These calculated values have been blurred a little, so none is exact.

Entry for an Al–Al defect pair (AlSn–AlSn) in rutile SnO2 (P4_2/mnm): approximate HSE06 hybrid DFT pair binding energy (neutral pair from neutral constituents, positive if bound) = 0.73 eV.
Question: For a C–W defect pair (CO–WHf) in m-HfO2 (remark: C_O–W_Hf can rearrange into a lower defect), what is the pair binding energy (neutral pair from neutral constituents, positive if bound) in approximate HSE06 hybrid DFT? Answer: about 3.45 eV.
The approximate HSE06 hybrid DFT result for the pair binding energy (neutral pair from neutral constituents, positive if bound) of a Mo–H defect pair (Mo(W)–H(i)) in tungstenite (WS2) (P6_3/mmc) is 0.51 eV.
The predicted pair binding energy (neutral pair from neutral constituents, positive if bound) for a P–vacancy defect pair (PTe–VTe) in zinc-blende CdTe, using approximate HSE06 hybrid DFT, is about 1.1 eV.
In this work, the pair binding energy (neutral pair from neutral constituents, positive if bound) for a N–Ti defect pair (NO–TiMg) in MgO (Fm-3m) at the approximate HSE06 hybrid DFT level is about 4.22 eV.
Question: For a F–O defect pair (F(i)–O(i)) in 4H-SiC, what is the pair binding energy (neutral pair from neutral constituents, positive if bound) in approximate HSE06 hybrid DFT? Answer: about 1.82 eV.
For Al on Si's site next to As on Si's site in alpha-quartz SiO2 (P3221), approximate HSE06 hybrid DFT gives the pair binding energy (neutral pair from neutral constituents, positive if bound) as 4.47 eV.
With exchange and correlation described by approximate HSE06 hybrid DFT, the pair binding energy (neutral pair from neutral constituents, positive if bound) for an As–H defect pair (As(B)–H(i)) in zinc-blende BAs is 1.9 eV.
The approximate HSE06 hybrid DFT number for the pair binding energy (neutral pair from neutral constituents, positive if bound) of an In–Pt defect pair (InSi–PtSi) in diamond cubic Si is about 1.05 eV.
Here the pair binding energy (neutral pair from neutral constituents, positive if bound) for a N–Li defect pair (N(O)–Li(i)) in m-HfO2 is given by approximate HSE06 hybrid DFT as about 4.22 eV.
When an As–H defect pair (As(Ga)–H(i)) in zinc-blende GaAs is treated with approximate HSE06 hybrid DFT, the pair binding energy (neutral pair from neutral constituents, positive if bound) is 1.95 eV.
For a system consisting of an Al–Mg defect pair (AlZr–MgHf) in ordered Hf0.5Zr0.5O2 (Pc, ordered alloy phase) (remark: the host may rearrange around Al_Zr–Mg_Hf(0); Al_Zr–Mg_Hf can rearrange into a lower defect; the host may rearrange around Mg_Hf(0)), the approximate HSE06 hybrid DFT pair binding energy (neutral pair from neutral constituents, positive if bound) is 0.90 eV.
In approximate HSE06 hybrid DFT, the pair binding energy (neutral pair from neutral constituents, positive if bound) associated with a N–vacancy defect pair (NO–VO) in rhombohedral perovskite AlLaO3 is about 2.0 eV.
